Within ML-r2SCAN, Ir2AsGe3 [Amm2] is found to have a modulus of rigidity of 85 GPa.
gallium arsenide (001) contacted by YZn<sub>3</sub> was studied in ML-r²SCAN with HSE06 band edges (remark: this method failed a lab check), where its n-type barrier height equals 0.30 eV.
Al<sub>2</sub>LiNi<sub>3</sub>Y<sub>2</sub> [P4/mmm] was studied in ML-r2SCAN, where its modulus of rigidity equals 36.1 GPa.
Within ML-LDA, AgLa<sub>5</sub>(0 0 1) surface [Cm] is found to have a work function φ of 3.17 eV.
Within ML-r2SCAN, the crystalline IrC/amorphous hafnium oxide interface, with 4.5 O/nm² at the interface (remark: a learned potential made the glass; this method failed a lab check) is found to have an effective work function (EWF) of 5.07 eV.
NiO<sub>6</sub>W<sub>2</sub> [Pbcn] (300 K) was studied in ML-r2SCAN, where its isotope-pure lattice thermal conductivity (LTC) equals 7.6 W/mK.
TlMoO2Br8 [P-1] was studied in ML-r²SCAN+U+rVV10, where its electron effective mass m* equals 2.50 m0.
Y4N2P [Cmcm] was studied in ML-r2SCAN, where its bulk modulus equals 115 GPa.
Hg and Mg on each other's sites in Hg2MgB6O12 [R-3] (charge: 0) was studied in ML-r²SCAN+U, where its site-exchange energy for two neighboring atoms equals 0.96 eV.
the graphite–germanium selenide monolayer interface was studied in ML-r²SCAN+rVV10, where its work per unit area to rigidly separate the interface equals 0.37 J/m^2.
Ac<sub>2</sub>CrGeO<sub>14</sub>W<sub>3</sub> [C2/m] was studied in ML-r²SCAN+U and HSE06, where its ε<sub>∞</sub> equals 4.30.
Ge<sub>3</sub>MnZr<sub>2</sub>(10-11) surface [P6<sub>3</sub>/mmc] was studied in ML-r2SCAN, where its surface energy equals 1.50 J/m^2.
Within an ML model of a dielectric-dependent hybrid + SOC, the lead metastannate–potassium niobate heterointerface, pseudomorphic on SrSnO<sub>3</sub>(001) (remark: this method failed a lab check) is found to have a barrier height for electrons going from PbSnO<sub>3</sub> to KNbO<sub>3</sub> of -0.60 eV.
Within ML-HSE06, W on Bi's site in Bi6WO12 [R-3] (remark: further charges may be stable) is found to have a transition level ε(0/+) measured from the VBM of 2.93 eV.
the crystalline TiRu/amorphous alumina interface was studied in ML-r2SCAN (remark: a learned potential made the glass; this method failed a lab check), where its effective work function (EWF) equals 4.12 eV.
Within ML-HSE06, the (100) surface of BaGe2O5 [Pbam] (from the bulk band edges) is found to have an ionization potential of 7.00 eV.
Within ML-r2SCAN, an amorphous SiO<sub>2</sub>/HfO<sub>2</sub> gate stack with 75% Ba–25% Na oxide dipole layer (remark: a learned potential made the glass; this method failed a lab check; the HfO2 is largely crystalline) is found to have a gate threshold voltage shift of -1.452 V.
Vacancy-mediated Sr self-diffusion in ordered Ba<sub>0.5</sub>Sr<sub>0.5</sub>Hf<sub>0.75</sub>Zr<sub>0.25</sub>O<sub>3</sub> [Pmc2<sub>1</sub>] (ion charge: 3, path: the easiest) was studied in ML-HSE06 on a learned potential's paths, where its migration barrier E<sub>m</sub> equals 3.49 eV.
The (001) surface of ScVPt2 [P4/mmm] was studied in ML-r2SCAN, where its work function φ equals 2.93 eV.
CaLa2SnO6 [P21/c] was studied in ML-r²SCAN+rVV10, where its modulus of rigidity equals 66 GPa.
Cu<sub>2</sub>ScTi<sub>4</sub>(10-14) surface [R-3m] was studied in ML-r2SCAN, where its work function φ equals 3.49 eV.
A neutral O-site vacancy (V<sub>O</sub>) in GaMgO<sub>4</sub>Rh [P4<sub>1</sub>22] (oxygen-rich environment) was studied in ML-r2SCAN, where its formation energy equals 4.07 eV.
The (010) surface of InGa4Sb5 [Imm2] was studied in ML-RPBE, where its N adsorption energy (RPBE) equals 1.75 eV.
Ca<sub>2</sub>GeSe<sub>4</sub> [P2<sub>1</sub>/m] was studied in ML-r²SCAN+rVV10, where its electron effective mass m* equals 0.56 m0.